# Properties predicted by machine learning (not simulated directly)

| compound | space group | theory | surface energy per unit area [J/m^2] |
|---|---|---|---|
| ordered PtZn0.25Hg0.75 (001) surface | Cmmm | ML-r²SCAN | 0.9 |
| CeThO4 (111) surface | Fd-3m | ML-r²SCAN | 0.9 |